Estimates, from a fitted model

Figure 3. Structure of Re2SrO8 (P31m), whose ML-estimated lattice constant c is 3.358 Å.